Estimates for ideal, clean interfaces

1. R-3c Ga2O3(0001) on F-43m ZnTe(100): ML-estimated r2SCAN+rVV10 ideal work of separation 0.78 J m-2
2. P4/mmm FePt (100) on a R32 Ni3Se2 (10-11) substrate: ML-estimated r2SCAN+rVV10 ideal work of separation 2.19 J m-2
3. C2/m Gd3BiO3 (20-1) on a P-3m1 La2O2Se (0001) substrate: ML-estimated r2SCAN+rVV10 ideal work of separation 1.45 J m-2
4. Pm-3m PdCu3 (111) on an I4/mmm WSi2 (110) substrate: ML-estimated r2SCAN+rVV10 ideal work of separation 3.76 J m-2
5. Fm-3m Ag(100) on Pm-3m HoHg(100): ML-estimated r2SCAN+rVV10 ideal work of separation 2.32 J m-2
6. P6_3/mmc TiSe (10-10) on a P-62m Pt2Ge (10-10) substrate: ML-estimated r2SCAN+rVV10 ideal work of separation 2.11 J m-2
7. Pm-3m TiTc (100) on a P4_2/mnm IrO2 (110) substrate: ML-estimated r2SCAN+rVV10 ideal work of separation 6.08 J m-2
8. Pm-3m HoTl (110) on a P2_1/c TaON (100) substrate: ML-estimated r2SCAN+rVV10 (remark: this method failed a lab check: work of separation) ideal work of separation 1.93 J m-2
9. Fm-3m Rh (111) on an I-42m Cu2ZnGeSe4 (101) substrate: ML-estimated r2SCAN+rVV10 (remark: this method failed a lab check: work of separation) ideal work of separation 2.49 J m-2
10. P6_3/mmc Ta2AlC (0001) on a Pnma LaGaO3 (001) substrate: ML-estimated r2SCAN+rVV10 (remark: this method failed a lab check: work of separation) ideal work of separation 2.9 J m-2
11. R-3m Sb (0001) on a P2/c GdTaO4 (010) substrate: ML-estimated r2SCAN+rVV10 (remark: this method failed a lab check: work of separation) ideal work of separation 0.27 J m-2
12. R-3m GeSb2Te4(0001) on I41/amd TbAsO4(100): ML-estimated r2SCAN+rVV10 ideal work of separation 0.3 J m-2
13. P-6m2 NbN(10-10) on Fm-3m Co2FeAl(111): ML-estimated r2SCAN+rVV10 ideal work of separation 2.78 J m-2
14. CuZn(110) on Hf-ended SrHfO3(010) (orthorhombic perovskite structure): ML-estimated r2SCAN+rVV10 (remark: this method failed a lab check: a work of adhesion's change between two substrates) ideal work of separation 1.13 J m-2
15. Tl (0001) on a W-terminated WC (0001) substrate: ML-estimated r2SCAN+rVV10 (remark: this method has passed no lab check, and failed one on pairs that react) ideal work of separation 2.17 J m-2
16. Pmmn TaNi3 (001) on a P6_3/mmc Be (0001) substrate: ML-estimated r2SCAN+rVV10 ideal work of separation 4.29 J m-2
17. Pmmn CuTe (001) on an I4_1/a SrZnF4 (001) substrate: ML-estimated r2SCAN+rVV10 (remark: this method failed a lab check: work of separation) ideal work of separation 0.25 J m-2
18. I4/mcm Zr2Ni (211) on an I4_1md NbP (001) substrate: ML-estimated r2SCAN+rVV10 ideal work of separation 4.03 J m-2
19. R3c BiFeO3(11-20) on Fd-3m MgAl2O4(110): ML-estimated r2SCAN+rVV10 ideal work of separation 2.95 J m-2
20. I4_1md NbAs (103) on a R-3m As (0001) substrate: ML-estimated r2SCAN+rVV10 ideal work of separation 0.68 J m-2
21. F-43m GaP (100) on a Pna2_1 CdP2 (100) substrate: ML-estimated r2SCAN+rVV10 ideal work of separation 1.6 J m-2
22. Fm-3m ThGe(100) on Pnnm CuSe2(010): ML-estimated r2SCAN+rVV10 ideal work of separation 1.77 J m-2
23. Pa-3 PdAs2(100) on I4/mmm Ba2ZrO4(001): ML-estimated r2SCAN+rVV10 (remark: this method failed a lab check: work of separation) ideal work of separation 0.8 J m-2
24. Fd-3m HfMo2 (100) on a Fd-3m LaRu2 (100) substrate: ML-estimated r2SCAN+rVV10 ideal work of separation 5.45 J m-2
25. C2/c Pd5B2 (100) on a Pm-3m YbHg (110) substrate: ML-estimated r2SCAN+rVV10 ideal work of separation 3.34 J m-2
26. P6_3mc GaN (10-10) on a P3_121 BeF2 (10-11) substrate: ML-estimated r2SCAN+rVV10 ideal work of separation 1.09 J m-2
27. Pm-3m LiTl (110) on a Pm-3m CsBr (110) substrate: ML-estimated r2SCAN+rVV10 (remark: this method failed a lab check: work of separation) ideal work of separation 0.4 J m-2
28. F-43m CdTe(100) on Fm-3m CdF2(111): ML-estimated r2SCAN+rVV10 ideal work of separation 0.42 J m-2
29. P4mm BaTiO3 (110) on a F-43m AlP (110) substrate: ML-estimated r2SCAN+rVV10 ideal work of separation 1.83 J m-2
30. R-3m KYS2(10-14) on P21/c As2Se3(010): ML-estimated r2SCAN+rVV10 ideal work of separation 0.38 J m-2
31. P4/mmm CoPt (001) on a Pnma ZrGe (110) substrate: ML-estimated r2SCAN+rVV10 ideal work of separation 3.92 J m-2
32. P-3m1 CaMg2N2 (10-11) on an Immm K2PtS2 (001) substrate: ML-estimated r2SCAN+rVV10 ideal work of separation 0.63 J m-2